Please note that all values here are machine-learned estimates of the indicated method's results, not actual calculations or measurements. Some random noise has been added.

Within the ML-predicted r2SCAN approximation, the interface segregation energy (lowest-energy interface site minus semiconductor bulk site) for amorphous TiO2 on Ge(001) with a substitutional N atom at the interface (remark: an idealized interface; a learned potential made the glass) takes the value about -1.1 eV.
Applied to the Ti_i defect at the Si(111) face beneath a layer of PdGa (remark: an idealized interface), ML-predicted r2SCAN gives the interface segregation energy as -1.44 eV.
The segregation energy (final minus initial energy as the dopant leaves the semiconductor interior for the best interface site) for the Ag_i defect at the junction of Nb3Rh (relaxed from COD 1538197) and Si(110) (remark: an idealized interface), according to ML-predicted r2SCAN, is -1.86 eV.
The ML-predicted r2SCAN number for the interfacial segregation energy of an interface between NbGe2 and SiGe(110) containing a single Nb interstitial (remark: an idealized interface) is about -2.6 eV.
The ML-predicted r2SCAN number for the best-site segregation energy of the Bi_Si substitutional defect at the interface between PdGa5 (relaxed from COD 1522867) and Si(110) (remark: an idealized interface) is -1.80 eV.
Entry for the Pt_i defect at an interface site in the Hf2Cu (relaxed from COD 1524980)/Si(110) stack (remark: an idealized interface): ML-predicted r2SCAN dopant segregation energy (best interface site relative to the semiconductor interior, negative if the interface is preferred) = about -3.2 eV.
For an interstitial Na atom at the junction of amorphous SiO1.22N0.52 and Si(001) (remark: an idealized interface; a learned potential made the glass), we find the ML-predicted r2SCAN interfacial segregation energy to be -3.29 eV.
This section concerns interstitial Ru at the plane of contact between amorphous Zr0.9Y0.1O1.95 and Si(001) (remark: an idealized interface; a learned potential made the glass), whose segregation energy in ML-predicted r2SCAN is -0.11 eV.
What does ML-predicted r2SCAN give for the segregation energy (energy change on moving the dopant from inside the semiconductor to its most stable interface site) of Ga on a host lattice site sitting between the Mg (hcp) film and the SiGe(110) surface (remark: an idealized interface)? -1.0 eV.
In the ML-predicted r2SCAN description of Mg on the Si sublattice at the junction of K and SiGe(110) (remark: an idealized interface), the energy of segregation (dopant at the optimal interface site minus dopant in the semiconductor) is about -1.6 eV.
